Neural-network predictions for materials that may not exist:

## amorphous silicon boron oxynitride (Si0.61B0.39O1.268N0.358)
ML-r²SCAN with HSE06's shift results
remark: a learned potential made the glass; this method failed a lab check
estimated Tauc gap: 5.68 eV

## CrCoRuGa (F-43m, #216)
ML-r2SCAN results
shear modulus: 107 GPa

## Ba4Au5Ge3(010) surface (Cm, #8)
ML-r2SCAN results
work function: 3.00 eV

## BeO2H2 (011)/BeS (110) heterointerface
ML-r²SCAN+rVV10 with HSE06 band edges results
valence offset (film less substrate): -2.53 eV